These calculated values have been blurred a little, so none is exact

We ran approximate HSE06 on the Ga-on-Al substitution with substitutional Sc on the Al site as its nearest neighbour in wurtzite AlN (P63mc) and found that its equilibrium binding energy at mid-gap is -0.11 eV.

We ran approximate r2SCAN on mobile interstitial Zn carrying total charge +2 in Al2O3 (C2/m) (θ-phase) and found that its diffusion barrier (along [0 1 0]) is 0.58 eV.

When germanium on the silicon site paired with substitutional scandium on the silicon sublattice in 4H-SiC is calculated with approximate HSE06, the binding energy (attraction positive) for Ge_Si(0) + Sc_Si(-1) → Ge_Si–Sc_Si(-1) is 0.47 eV.

We ran approximate HSE06 on a complex of one Sc atom in place of a host Zr atom and Ta substituting for Zr at nearest-neighbour separation in monoclinic ZrO2 and found that its transition level above valence band (+1/0) is 1.11 eV.

When the S_O–V_O complex [+2] in HfO2 (Pca21) (polar orthorhombic) is calculated with approximate HSE06, the hopping barrier for long-range diffusion (along [0 0 1]) is 1.34 eV.

When substitutional Si on the Ga site next to C at a site normally held by Ga in wurtzite GaN is calculated with approximate HSE06 (remark: at or just beyond a band edge in HSE06), the ε(+1/0) − E_V is 3.5 eV.

When the Be_Ga-V_Ga complex in zinc-blende GaAs (F-43m) is calculated with approximate HSE06 (remark: Be_Ga–v_Ga(0) can rearrange into a lower defect; the host may rearrange around Be_Ga–v_Ga(0); Be_Ga–v_Ga can rearrange into a lower defect), the E_C − ε(0/-1) is 0.95 eV.

We ran approximate HSE06 on the Ca_Ga substitutional defect with a vacant Ga site as its nearest neighbour in beta-Ga2O3 (remark: Ca_Ga–v_Ga(-3) may not be converged; Ca_Ga–v_Ga(-4) may not be converged; Ca_Ga–v_Ga can rearrange into a lower defect) and found that its thermodynamic -3/-4 level above the valence band is 2.74 eV.

When Zn substituting for In with the Si_In substitutional defect as its nearest neighbour in c-In2O3 is calculated with approximate HSE06, the transition level for +1/0 relative to the VBM is 0.76 eV.

When Zr on Ti moving with a neighbouring V_Ti in hcp Ti is calculated with approximate r2SCAN, the migration barrier (in all three dimensions) is 0.76 eV.

When Ag on the Zn site paired with N in place of one O atom in wurtzite ZnO (P63mc) is calculated with approximate HSE06, the thermodynamic charge transition level (+3/+2) from the valence band is -0.2 eV.

When the Na_Ca-O_F pair in fluorite CaF2 is calculated with approximate HSE06 (remark: the host may rearrange around Na_Ca–O_F(+1); the host may rearrange around O_F(+1)), the binding energy (positive if they attract) (Na_Ca(0) + O_F(+1) → Na_Ca–O_F(+1)) is 1.13 eV.

We ran approximate HSE06 on a complex of a vacancy left by a missing O atom and the F-on-O substitution at nearest-neighbour separation in Hf0.5Zr0.5O2 in hafnia's polar orthorhombic form, with Hf and Zr in alternate (001) planes and found that its pair binding energy at total charge -3 is 0.81 eV.

When the first-neighbour pair formed by the N_O substitutional defect and a single Al atom replacing Mg in periclase (MgO) is calculated with approximate HSE06, the binding energy evaluated at mid-gap is 0.95 eV.

We ran approximate r2SCAN on Pd migration by the interstitial mechanism in TiO2 (P42/mnm) (rutile, charge +2) and found that its migration barrier (along [0 0 1]) is 0.83 eV.

We ran approximate r2SCAN on Hf on Sn moving with a neighbouring V_Sn in the -4 charge state in SnO2 (rutile) (remark: r2SCAN's barrier changed by -0.36 eV from the smaller supercell to the larger, so it may not be converged in the cell's size) and found that its migration energy (along [0 0 1]) is 3.19 eV.

When a H atom at an interstitial site beside a missing Zr atom in zircon-type ZrSiO4 is calculated with approximate HSE06 (remark: the host may rearrange around v_Zr–H_i(+2); a lower state of v_Zr–H_i(+2) may be missing; the host may rearrange around v_Zr(+1); a lower state of v_Zr(+1) may be missing), the pair binding energy (v_Zr(+1) + H_i(+1) → v_Zr–H_i(+2)) is 1.56 eV.

We ran approximate r2SCAN on vacancy-mediated S_As (V_As partner) carrying total charge -2 in zinc-blende AlAs and found that its migration barrier (in all three dimensions) is 2.73 eV.

When Na_i^+1 in BN (P63/mmc) (hexagonal) is calculated with approximate HSE06, the long-range migration barrier (within the (0 0 1) plane) is 0.57 eV.

When a complex of carbon in place of one silicon atom and magnesium substituting for silicon in alpha-quartz SiO2 (P3221) is calculated with approximate HSE06 (remark: C_Si–Mg_Si can rearrange into a lower defect), the position of the 0/-1 level above the VBM is 2.57 eV.

When the 1NN complex of the Be_C substitutional defect with a single C vacancy in diamond is calculated with approximate HSE06, the position of the -1/-2 level above the VBM is 2.37 eV.

We ran approximate HSE06 on one Si atom in place of a host Y atom and substitutional Si on the Y site side by side in cubic Y2O3 (Ia-3) (remark: the host may rearrange around Si_Y–Si_Y(0); the host may rearrange around Si_Y–Si_Y(-2)) and found that its thermodynamic charge transition level (0/-2) from the valence band is 5.14 eV.

We ran approximate HSE06 on a nearest-neighbor pair of silicon on the nitrogen site and germanium in place of one silicon atom in β-Si3N4 (remark: Ge_Si–Si_N(+1) can rearrange into a lower defect; the host may rearrange around Ge_Si–Si_N(+1); Ge_Si–Si_N can rearrange into a lower defect) and found that its reaction energy gain for Ge_Si(0) + Si_N(+1) → Ge_Si–Si_N(+1) is 1.06 eV.